Values estimated by a neural network for known or invented materials (not calculations)

With ML-r²SCAN, we obtain for rhombohedral LaZrSb2 (R-3m) a formation energy of -1.10 eV/atom.
With ML-r2SCAN and r2SCAN+rVV10, we obtain for hexagonal Cd(OH)N (P63mc) an electronic permittivity of 3.71.
Calculations on orthorhombic Nb5Sn3Ca (Pnma) with ML-r2SCAN, quasi-harmonic to first order yield a mean linear thermal expansion at 300 K by r2SCAN of 8.4 10⁻⁶/K.
Calculations on triclinic C32H28MnO10 (P-1) with ML-HSE yield a predicted band gap of 2.90 eV.
With ML-r²SCAN, we obtain for rhombohedral Hf3Ru4Al (10-11) (R-3m) a surface energy of 2.74 J/m2.
Calculations on monoclinic BaLi3Tl3Se6S8 (P21) with ML-r²SCAN yield a hole mass of 2.16 m_e.
With ML-r2SCAN with HSE06 band edges, we obtain for interstitial O in NbV5W2O21 (P212121) (remark: further charges may be stable) a transition level above valence band (+1/0) of 1.79 eV.
With ML-r²SCAN, we obtain for a neutral nitrogen vacancy defect in antiperovskite Ba3PbN (N-rich) a formation energy of 0.37 eV.